{"formula": "As4Ca10Cl10Zn", "sg": "Cmcm", "xc": "ML-r2SCAN+rVV10", "hole mass [m_e]": 0.77}
{"formula": "ErLiTe2", "sg": "P3m1", "xc": "ML-r2SCANh", "electronic permittivity": 6.18}
{"formula": "Ba3Cu2NiO9", "sg": "P6_3/mmc", "xc": "ML-DFT (r2SCAN)", "bulk modulus [GPa]": 109}
{"formula": "BiIn5Sc2", "sg": "Pbam", "xc": "ML-DFT (r2SCAN)", "plasma frequency [eV]": 5.02}
{"formula": "Sb4Sc5Se", "sg": "I4/m", "xc": "ML-r2SCAN+rVV10", "estimated band gap [eV]": 0.00}
{"formula": "Cl16Fe3K3Na5V", "sg": "P1", "xc": "ML-r2SCAN+U+rVV10", "bulk modulus [GPa]": 21.1}
{"formula": "Ga4InSn", "sg": "F-43m", "xc": "ML-DFT (r2SCAN)", "plasma frequency [eV]": 9.45}
{"formula": "beryllium monoxide (BeO)", "sg": "P6_3mc", "case": "(11-20) facet", "xc": "ML-DFT (r2SCAN)", "ionization potential [eV]": 7.57}
{"formula": "Ag5Cu2F12", "sg": "C2/m", "xc": "ML-DFT (r2SCAN)", "bulk modulus [GPa]": 64}
{"formula": "Tl3AlAs4", "sg": "P-43m", "xc": "ML-DFT (r2SCAN)", "hole mass [m_e]": 0.41}
{"formula": "C2Cs2Pt", "sg": "P-3m1", "xc": "ML-DFT (r2SCAN)", "bulk modulus [GPa]": 36.0}
{"formula": "SrAuFe", "sg": "C2/m", "xc": "ML-DFT (r2SCAN)", "shear modulus [GPa]": 22.2}